Estimates for ideal, clean interfaces

MoO$_{2}$(101) (P4$_{2}$/mnm)/TiO$_{2}$(101) (I4$_{1}$/amd) by ML-estimated r2SCAN+rVV10 (remark: this method failed a lab check: work of separation) -> separation work 1.69 J m⁻²